Estimates for ideal, clean interfaces

We ran ML-r²SCAN+rVV10 on Fm-3m Cu(110) on P4/mmm BaNb7O9(001) and found that its work of separation is 1.39 J/m².
When CuSe2 (101) [Pnnm] on top of SnO (001) [P4/nmm] is calculated with ML-r²SCAN+rVV10 (remark: this method failed a lab check: work of separation), the work of separation is 0.27 J/m².
We ran ML-r²SCAN+rVV10 on NdZn (100) [Pm-3m] on top of TbZn (110) [Pm-3m] and found that its work of separation is 2.36 J/m².
When Pt (111) [Fm-3m] on top of LiI (110) [Fm-3m] is calculated with ML-r²SCAN+rVV10 (remark: this method failed a lab check: work of separation), the work of separation is 0.94 J/m².
We ran ML-r²SCAN+rVV10 on I4/mmm NbGa3(001) on P-62m TaN(10-10) and found that its work of separation is 3.23 J/m².
When CrB (111) [Cmcm] on top of HfC (100) [Fm-3m] is calculated with ML-r²SCAN+rVV10, the work of separation is 3.35 J/m².
When Fm-3m HfB12(111) on P-3m1 Ni2In3(01-11) is calculated with ML-r²SCAN+rVV10, the work of separation is 2.55 J/m².
When Ni3S2 (01-12) [R32] on top of Pt2Si3 (0001) [P63/mmc] is calculated with ML-r²SCAN+rVV10, the work of separation is 2.74 J/m².
We ran ML-r²SCAN+rVV10 on Li (110) [Im-3m] on top of Sr2TiO4 (001) [I4/mmm] (remark: this method failed a lab check: work of separation) and found that its work of separation is 0.93 J/m².
When RbNdO2 (0001) [R-3m] on top of ZnS (111)A [F-43m] is calculated with ML-r²SCAN+rVV10, the work of separation is 0.53 J/m².
When Li(110) on Ta2C(01−11) (anti-CdI2 structure) is calculated with ML-r²SCAN+rVV10 (remark: this method has passed no lab check, and failed one on pairs that react), the work of separation is 2.1 J/m².
When Nb3B4 (001) [Immm] on top of W5Si3 (101) [I4/mcm] is calculated with ML-r²SCAN+rVV10, the work of separation is 5.15 J/m².
When the CaWO4 (112)/Sn (100) interface is calculated with ML-r²SCAN+rVV10 (remark: this method failed a lab check: a work of adhesion's change between two substrates), the work of separation is 0.45 J/m².
We ran ML-r²SCAN+rVV10 on Pd2Si (0001) [P-62m] on top of Pt2Si3 (0001) [P63/mmc] and found that its work of separation is 3.03 J/m².
We ran ML-r²SCAN+rVV10 on Y2C3 (110) [I-43d] on top of FeSn (10-10) [P6/mmm] and found that its work of separation is 1.65 J/m².
We ran ML-r²SCAN+rVV10 on Bi(0001) on SnO2(110) (rutile structure) (remark: this method failed a lab check: a work of adhesion's change between two substrates) and found that its work of separation is 0.7 J/m².
We ran ML-r²SCAN+rVV10 on V3Sb (100) [Pm-3n] on top of ScB2 (10-11) [P6/mmm] and found that its work of separation is 3.36 J/m².
We ran ML-r²SCAN+rVV10 on Fm-3m ScSe(100) on P-6m2 WN(0001) and found that its work of separation is 4.02 J/m².
When the ZrC (001)/Pb (111) interface is calculated with ML-r²SCAN+rVV10 (remark: this method has passed no lab check, and failed one on pairs that react), the work of separation is 1.27 J/m².
When FeAl3Si2 (100) [Pbcn] on top of Sn (100) [I41/amd] is calculated with ML-r²SCAN+rVV10, the work of separation is 1.28 J/m².
We ran ML-r²SCAN+rVV10 on Ti2AlN (0001) [P63/mmc] on top of NaNO3 (11-20) [R-3c] (remark: this method failed a lab check: work of separation) and found that its work of separation is 5.97 J/m².
When Pt (111) [Fm-3m] on top of Ba2TiO4 (001) [P21/c] is calculated with ML-r²SCAN+rVV10 (remark: this method failed a lab check: work of separation), the work of separation is 0.96 J/m².
When P3121 IrGe4(10-11) on I-4 Ni3P(100) is calculated with ML-r²SCAN+rVV10, the work of separation is 2.52 J/m².
When NbP (101) [I41md] on top of GdScO3 (001) [Pnma] is calculated with ML-r²SCAN+rVV10 (remark: this method failed a lab check: work of separation), the work of separation is 1.68 J/m².
We ran ML-r²SCAN+rVV10 on OsAl2 (001) [I4/mmm] on top of MgV2O6 (001) [C2/m] and found that its work of separation is 2.17 J/m².
When Mo (110) [Im-3m] on top of Ge (111) [Fd-3m] is calculated with ML-r²SCAN+rVV10 (remark: this method failed a lab check: work of separation), the work of separation is 3.12 J/m².
We ran ML-r²SCAN+rVV10 on the NbSi2 (0001)/Mo (110) interface (remark: this method has passed no lab check, and failed one on pairs that react) and found that its work of separation is 4.68 J/m².
When TmTl (111) [Pm-3m] on top of Hf3Te2 (001) [I4/mmm] is calculated with ML-r²SCAN+rVV10, the work of separation is 1.04 J/m².
We ran ML-r²SCAN+rVV10 on Si3N4 (10-10) [P31c] on top of TlCl (110) [Pm-3m] and found that its work of separation is 1.6 J/m².
We ran ML-r²SCAN+rVV10 on Re (0001) [P63/mmc] on top of YB4 (001) [P4/mbm] and found that its work of separation is 3.78 J/m².
When NdMg2 (100) [Fd-3m] on top of SrHg (100) [Pm-3m] is calculated with ML-r²SCAN+rVV10, the work of separation is 1.7 J/m².
When CdSe (111)A [F-43m] on top of LaSeF (0001) [P63/mmc] is calculated with ML-r²SCAN+rVV10, the work of separation is 1.01 J/m².